Estimates, from a fitted model

For each compound: ML-estimated compression modulus [GPa]; ML-estimated formation enthalpy [eV/atom]; ML-estimated thermal conductivity [W m⁻¹ K⁻¹]; ML-estimated Debye temperature [K]
Hf3Si0.93Sn0.07C2 | 190, -0.98, 27.1, 453
CsO8S3 | 11, -1.51, 1.50, 185
PtAs2O6 | 170, -1.17, 12.5, 482
B2MgS4 | 62, -0.86, 4.68, 437
Ca2MoO4 | 130, -2.83, 4.57, 488
CaP4 (P4/mbm, #127) | 45, -0.60, 3.16, 364
DyRhRu3 | 200, -0.25, 21.9, 302
Fe3Ge3O12Sc2 | 160, -2.33, 3.69, 532
Ca0.99Cu0.01O | 110, -3.27, 18.6, 645
NSnTa2 | 200, -0.62, 22.8, 270
BN3 | 27, 0.02, 16.3, 432
Sr2CdSn2O7 | 150, -2.37, 2.19, 441
AlMnNi2O6 | 190, -1.98, 6.0, 617
Ni6Si5 (C2/c) | 180, -0.49, 19.9, 484
germanium monoxide | 40, -1.41, 6.4, 380
Ge5OTe4 (R3m, #160) | 33, -0.32, 1.00, 194
Gd1.6Tb0.4Pb2O7 (Fd-3m, #227) | 160, -2.32, 1.47, 365
Al4La2O9 | 150, -3.59, 5.8, 571
Bi4NaO8Sc | 58, -1.77, 1.02, 260
AgO3Si2 | 58, -2.08, 3.82, 391
In2SeI | 25, -0.48, 0.87, 147
N2S6Sr | 27, -0.27, 2.03, 251
B3GaO15Sm6 | 140, -3.42, 2.25, 439
Al2CaS7Sm2 | 62, -1.98, 0.98, 324
Fe4P12Rb | 130, -0.44, 9.5, 627
Ge4O26Sr3Ta6 | 80, -2.82, 2.51, 405
Co4ErTe12 | 73, -0.36, 1.33, 258
Ca(FeAs3)4 | 120, -0.33, 3.29, 403
Nd4Ta2GeO12 | 150, -3.37, 1.32, 403
Al3F12NaSr | 68, -3.88, 2.14, 464
Ir2Mo | 330, -0.30, 44.1, 444
Co2Ge5O18Pb6 | 79, -1.58, 1.70, 289